Estimates from a network trained on simulations (not simulated directly).

ML-r2SCAN gives Sn6AuLiN2 in Fm-3m a plasma frequency of 3.9 eV.